Rough figures, taken from calculations and perturbed at random

| formula | system | theory | binding energy Eb ((As_Ge–Ga_Ge)× from As_Ge• + Ga_Ge′, positive = bound) [eV] |
|---|---|---|---|
| diamond-cubic Ge | As_Ge–Ga_Ge | approximate DFT-HSE06 | 0.29 |